# Approximate values from a learned model for real and hypothetical materials (not calculations)

- Ba$_3$Co$_9$Ga$_5$NbTi$_2$ in P4/mmm, No. 123: ML-r2SCAN meta-GGA shear modulus 36 GPa
- amorphous In50Al26Ti24 oxide: ML-r2SCAN+rVV10 (remark: a learned potential made the glass) Young's modulus 118 GPa